Machine-learning estimates, not calculations

crystal; symmetry; system; theory; remark; result
β-Si3N4; No. 176; complex of a substitutional Ag impurity at the Si site and a substitutional Ag impurity at the Si site (Ag_Si–Ag_Si); estimated hybrid DFT (HSE06); shallow levels aren't counted; (1+/0) defect level above the top of the valence band 0.12 eV
tetragonal SrTiO3; -; complex of a substitutional Ba impurity at the Ti site and a substitutional Nb impurity at the Ti site (Ba_Ti–Nb_Ti); ML-hybrid DFT (HSE06); -; association energy (EF at midgap, energy released on pairing) -0.02 eV
InGaZnO4; P2/m; F on O's site next to K on In's site, an ordered alloy; ML-predicted hybrid DFT (HSE06); -; association energy (neutral defects, energy released on pairing) 3.11 eV
wurtzite ZnO; -; complex of a substitutional I impurity at the O site and a substitutional Li impurity at the Zn site (I_O–Li_Zn); estimated hybrid DFT (HSE06); shallow levels aren't counted; (1+/0) defect level above the top of the valence band 0.74 eV
wurtzite GaN; -; complex of a substitutional Nb impurity at the Ga site and Co in an interstitial position (Nb_Ga–Co_i); ML-predicted hybrid DFT (HSE06); -; association energy (Nb_Ga[0] + Co_i[1+] ⇌ (Nb_Ga-Co_i)[1+], energy released on pairing) 0.53 eV
2H-MoS2; No. 194; complex of a substitutional Be impurity at the Mo site and a substitutional N impurity at the S site (Be_Mo–N_S); surrogate hybrid DFT (HSE06); -; association energy (neutral defects, energy released on pairing) 0.38 eV
β-Ga2O3; -; complex of a substitutional I impurity at the O site and a substitutional Mn impurity at the Ga site (I_O–Mn_Ga); estimated hybrid DFT (HSE06); -; association energy (EF at the CBM, energy released on pairing) 0.7 eV
rutile SnO2; -; Pt diffusing interstitially, 1+ charge state; ML-predicted DFT (r2SCAN); -; migration barrier 0.65 eV
BAs; F-43m; Br migration by the interstitial mechanism, zinc-blende, charge +1; ML-hybrid DFT (HSE06); -; migration barrier 1.84 eV
CuAu-I ordered In0.5Ga0.5As; No. 115; gallium divacancy (V_Ga–V_Ga), an ordered alloy; ML-predicted hybrid DFT (HSE06); -; association energy (V_Ga[1-] + V_Ga[1-] ⇌ (V_Ga-V_Ga)[2-], energy released on pairing) 0.61 eV
diamond-cubic Si; -; diffusion of the Nb_Si-V_Si complex, 2+ charge state; estimated hybrid DFT (HSE06); -; migration barrier 2.06 eV
bixbyite Y2O3; -; Co diffusing interstitially, 2+ charge state; estimated hybrid DFT (HSE06); -; migration barrier 1.16 eV
m-HfO2; -; complex of a substitutional Ta impurity at the Hf site and a substitutional W impurity at the Hf site (Ta_Hf–W_Hf); ML-hybrid DFT (HSE06); -; association energy (Ta_Hf[0] + W_Hf[0] ⇌ (Ta_Hf-W_Hf)[0], energy released on pairing) 0.11 eV
zinc-blende GaAs; -; complex of a substitutional Se impurity at the As site and the As vacancy (Se_As–V_As); estimated hybrid DFT (HSE06); -; association energy (Se_As[1+] + V_As[1+] ⇌ (Se_As-V_As)[2+], energy released on pairing) -0.04 eV
zinc-blende GaP; No. 216; complex of a substitutional Li impurity at the Ga site and a substitutional Te impurity at the P site (Li_Ga–Te_P); ML-predicted hybrid DFT (HSE06); -; association energy (neutral defects, energy released on pairing) 3.04 eV
zinc-blende CdTe; -; La diffusing interstitially, 3+ charge state; ML-estimated DFT (r2SCAN); -; migration barrier 1.08 eV
HfZrO4; Pc; Cu on Hf's site next to La on Hf's site, an ordered alloy; surrogate hybrid DFT (HSE06); shallow levels aren't counted; (1+/0) defect level above the top of the valence band 0.58 eV
bixbyite In2O3; -; complex of a substitutional N impurity at the O site and a substitutional S impurity at the O site (N_O–S_O); ML-hybrid DFT (HSE06); shallow levels aren't counted; (1+/1-) defect level above the top of the valence band 2.43 eV
diamond-cubic C; -; Se diffusing interstitially, 1+ charge state; ML-predicted hybrid DFT (HSE06); -; migration barrier 4.71 eV
hafnon (HfSiO4); -; complex of a substitutional Mg impurity at the Hf site and a substitutional Mo impurity at the Si site (Mg_Hf–Mo_Si); ML-predicted hybrid DFT (HSE06); shallow levels aren't counted; (0/1-) defect level below the bottom of the conduction band 3.45 eV
zinc-blende Si0.5Ge0.5; -; complex of a substitutional Pt impurity at the Si site and Mn in an interstitial position (Pt_Si–Mn_i), an ordered alloy; estimated hybrid DFT (HSE06); -; association energy (EF at the CBM, energy released on pairing) 1.07 eV
monoclinic ZrO2; -; complex of a substitutional B impurity at the Zr site and an O interstitial (B_Zr–O_i); ML-hybrid DFT (HSE06); -; association energy (B_Zr[1-] + O_i[2-] ⇌ (B_Zr-O_i)[3-], energy released on pairing) 0.41 eV
zinc-blende AlAs; -; diffusion of the Ga_Al-V_Al complex, 3- charge state; ML-DFT (r2SCAN); -; migration barrier 1.96 eV
quartz (SiO2); No. 154; complex of a substitutional Be impurity at the Si site and an O interstitial (Be_Si–O_i); ML-hybrid DFT (HSE06); -; association energy (Be_Si[2-] + O_i[0] ⇌ (Be_Si-O_i)[2-], energy released on pairing) 0.65 eV
w-AlN; -; complex of a substitutional Mn impurity at the Al site and H in an interstitial position (Mn_Al–H_i); estimated hybrid DFT (HSE06); -; association energy (Mn_Al[0] + H_i[1+] ⇌ (Mn_Al-H_i)[1+], energy released on pairing) 0.54 eV
tungstenite (WS2); No. 194; complex of a substitutional Ga impurity at the W site and the S vacancy (Ga_W–V_S); estimated hybrid DFT (HSE06); -; association energy (EF at the CBM, energy released on pairing) 0.04 eV
zinc-blende InP; No. 216; complex of a substitutional As impurity at the In site and a substitutional Ge impurity at the In site (As_In–Ge_In); surrogate hybrid DFT (HSE06); -; association energy (neutral defects, energy released on pairing) 0.13 eV
rutile TiO2; No. 136; complex of a substitutional As impurity at the O site and a substitutional Ni impurity at the Ti site (As_O–Ni_Ti); ML-hybrid DFT (HSE06); -; association energy (As_O[5+] + Ni_Ti[2-] ⇌ (As_O-Ni_Ti)[3+], energy released on pairing) 1.6 eV
rhombohedral LaAlO3; No. 167; complex of Cl in an interstitial position and H in an interstitial position (Cl_i–H_i); estimated hybrid DFT (HSE06); -; association energy (Cl_i[1-] + H_i[1+] ⇌ (Cl_i-H_i)[0], energy released on pairing) 0.75 eV
4H-SiC; -; complex of a substitutional Li impurity at the Si site and a C interstitial (Li_Si–C_i); ML-hybrid DFT (HSE06); -; association energy (Li_Si[1-] + C_i[1+] ⇌ (Li_Si-C_i)[0], energy released on pairing) 4.04 eV
alpha-Al2O3; R-3c; Na on Al's site next to interstitial Li; estimated hybrid DFT (HSE06); shallow levels aren't counted; (0/1-) defect level above the top of the valence band 1.14 eV
sinoite (Si2N2O); -; complex of Cr in an interstitial position and a Si interstitial (Cr_i–Si_i); ML-estimated hybrid DFT (HSE06); shallow levels aren't counted; (2+/1+) defect level above the top of the valence band 2.59 eV